compound; symmetry; system; functional; remark; result
BErO23Rh3Sb3Si4; Cmm2; -; ML-DFT (LDA); -; formation energy -2.16 eV/atom
Ca9S3Se4Sn4Sr3Te9; R3; selenium vacancy (V_Se); ML-DD-RSH-CAM; further charges may be stable; (0/-1) thermodynamic transition level above the valence band edge 1.64 eV
Cr3Te2; R32; (10-11) surface; an ML model of the study of adsorption in HSE06 (starting from r2SCAN+rVV10's structures); -; E_ads(O) from HSE06 0.02 eV
Ru4Se5; I4/mmm; (001) facet; ML-DFT (r2SCAN); -; E_vac − EF 4.87 eV